A fitted model's guesses (not first-principles results):

Formula & Method & Interface energy [J/m²] \\
\hline
InAlAs₂(001) with a ScIr overlayer & ML-r2SCAN & 0.51 \\
GaN(0001) with a Fe₃Sn overlayer & ML-r2SCAN & 2.28 \\